Note: every value here is a machine-learned estimate of the named method's result; none was calculated or measured. Some random noise has been added.

Estimated total cluster binding energy for a single SeIn2V defect in Si (remark: all defects neutral) (ML-HSE06): 5.8 eV.
The ML-r2SCAN+rVV10 result for the relaxed work of adhesion of an overlayer of TiN(001) on Y2O3(110) (bixbyite structure) with Cl at 8.8 atoms per nm² at the buried interface (remark: this method failed a lab check: a work of adhesion's change between two substrates) is 0.84 J/m2.
When SiGe, ordered as zinc blende (the real alloy is random) containing one Mn atom in an interstitial position and Ba substituting for Ge as nearest neighbours is treated with ML-HSE06, the neutral binding energy (referenced to the two isolated neutral defects, positive if pairing is favoured) is 2.25 eV.
Turning to one Cd atom in place of a host Ge atom in the first coordination shell of the Zr_Ge substitutional defect in germanium (remark: all defects neutral), the ML-HSE06 defect-pair binding energy amounts to 1.0 eV.
For a system consisting of Re(0001) on VB(111) (CrB structure) with an amount of B equivalent to 0.44 ML trapped beneath the film (remark: this method has passed no lab check, and failed one on pairs that react), the ML-r2SCAN+rVV10 relaxed separation work is about 5.6 J/m².
Estimated neutral-pair binding energy (positive when the pair is more stable than its separate neutral parts) for the 1NN complex of the Br-on-O substitution with one C atom in place of a host O atom in α-quartz SiO2 (ML-HSE06): 4.1 eV.
For a single C interstitial directly beside the Ga-on-Ti substitution in SrTiO3 (I4/mcm), we find the ML-HSE06 association energy (energy released on pairing, with all species neutral) to be 2.20 eV.
ML-r2SCAN relaxed work of separation (cost per unit area of detaching the film, with the impurity on the more favourable face) for the interface between Ir(001) and Ta3N5(011) (pseudobrookite structure) containing N at 1.25 monolayer coverage (remark: not checked against measurements): 0.11 J/m².
Next is the Al_i defect at the interface that Si(110) forms with Au (remark: an idealized interface), where ML-r2SCAN puts the segregation energy (energy change on moving the dopant from inside the semiconductor to its most stable interface site) at -3.8 eV.
System: the Au-on-Si substitution next to F at a site normally held by Si in silicon; functional: ML-HSE06; pair binding strength (energy by which the neutral pair lies below its separate neutral constituents): about 2.0 eV.
The ML-r2SCAN data give the segregation energy (best interface site versus semiconductor bulk, negative values favour pile-up) for Mg on a host lattice site at the buried interface of Hf5Sn3-covered SiGe(001) (remark: an idealized interface) as -2.8 eV.
